Surrogate-model predictions

| Formula | Theory | Remark | Work of separation [J/m²] |
|---|---|---|---|
| rhombohedral La4Ti3O12(0001) with a HfO2(011) (Pbca) overlayer | ML-estimated r2SCAN+rVV10 | - | 1.74 |
| orthorhombic PbZrO3(001) with a cubic LaPd3(100) overlayer | ML-estimated r2SCAN+rVV10 | this method failed a lab check: work of separation | 2.35 |